compound; theory; remark; per-atom formation energy [eV/atom]
amorphous Ni61Si39 oxynitride with 64% N; ML-r2SCAN+rVV10; a learned potential made the glass; -1.10
amorphous Al₂O₃-SiO₂-GeO₂ (molar ratio 43.9:43.2:12.9); ML-r2SCAN+rVV10; a learned potential made the glass; -2.95
amorphous La₂O₃-HfO₂-MgO (molar ratio 33.3:54.7:12); ML-r2SCAN+rVV10; a learned potential made the glass; -3.69
amorphous B25Co37Fe38; ML-r2SCAN; a learned potential made the glass; -0.01
amorphous Ti68S32 oxide; ML-r2SCAN+rVV10; a learned potential made the glass; -2.78
amorphous SiO₂-B₂O₃-P₂O₅-Al₂O₃ (molar ratio 57.1:18.6:17.9:6.4); ML-r2SCAN+rVV10; a learned potential made the glass; -2.69
amorphous Te₅₄As₂₁Ge₁₅Hf₁₀; ML-r2SCAN+rVV10; a learned potential made the glass; -0.09
amorphous Ni52Ta40B8; ML-r2SCAN; a learned potential made the glass; -0.13
amorphous Ga61Fe27B7Sc5; ML-r2SCAN; a learned potential made the glass; 0.04
amorphous Nb₂O₅-TiO₂-GeO₂ (molar ratio 44.9:46.4:8.7); ML-r2SCAN+rVV10; a learned potential made the glass; -2.91
amorphous Ta14Al7Te79; ML-r2SCAN+rVV10; a learned potential made the glass; -0.14
amorphous Ga47In30Sn23 oxide; ML-r2SCAN+rVV10; a learned potential made the glass; -1.87
amorphous Ti58Si32Nb10 oxide; ML-r2SCAN+rVV10; a learned potential made the glass; -3.12
amorphous Fe71B12Ta17; ML-r2SCAN; a learned potential made the glass; 0.08
amorphous ZnO-WO₃-GeO₂-In₂O₃ (molar ratio 42.7:31.2:21.9:4.2); ML-r2SCAN+rVV10; a learned potential made the glass; -1.92
amorphous Nb₂O₅-TiO₂-Ga₂O₃ (molar ratio 61.7:26.1:12.2); ML-r2SCAN+rVV10; a learned potential made the glass; -2.81
amorphous SnO₂-ZnO-GeO₂ (molar ratio 65:19:16); ML-r2SCAN+rVV10; a learned potential made the glass; -1.71
amorphous B₀.₄₄Y₀.₄Si₀.₁₆O₀.₉₆N₀.₄₁; ML-r2SCAN+rVV10; a learned potential made the glass; -2.61
amorphous SiO₂-Y₂O₃-Al₂O₃-HfO₂ (molar ratio 80.4:6.1:5.6:7.8); ML-r2SCAN+rVV10; a learned potential made the glass; -3.13
amorphous Al₂O₃-HfO₂ (molar ratio 70.9:29.1); ML-r2SCAN+rVV10; a learned potential made the glass; -3.32
amorphous Ta78Zr22 oxide; ML-r2SCAN+rVV10; a learned potential made the glass; -3.15
amorphous ZnO-In₂O₃-Ga₂O₃-Al₂O₃ (molar ratio 69.3:11.8:11.1:7.8); ML-r2SCAN+rVV10; a learned potential made the glass; -1.90
amorphous SiO₂-B₂O₃-ZrO₂ (molar ratio 70:11.1:18.9); ML-r2SCAN+rVV10; a learned potential made the glass; -2.99
amorphous Fe62P24Ni14; ML-r2SCAN; a learned potential made the glass; -0.17
amorphous S₄₃Sb₃₄Te₂₃; ML-r2SCAN+rVV10; a learned potential made the glass; -0.11
amorphous PO₁.₂₅N₀.₈₃; ML-r2SCAN+rVV10; a learned potential made the glass; -1.66
amorphous Ge₄₁Te₃₀Al₂₉; ML-r2SCAN+rVV10; a learned potential made the glass; -0.14
amorphous Y₈₃Ge₁₇; ML-r2SCAN+rVV10; a learned potential made the glass; -0.23
amorphous Si₀.₉₅B₀.₀₅O₁.₅₄N₀.₂₉; ML-r2SCAN+rVV10; a learned potential made the glass; -2.57
amorphous S8Al10Te75Se7; ML-r2SCAN+rVV10; a learned potential made the glass; -0.07
amorphous SiO₂-La₂O₃-TiO₂ (molar ratio 64.5:29:6.5); ML-r2SCAN+rVV10; a learned potential made the glass; -3.41
amorphous S₅₃Mg₂₉Se₁₈; ML-r2SCAN+rVV10; a learned potential made the glass; -0.78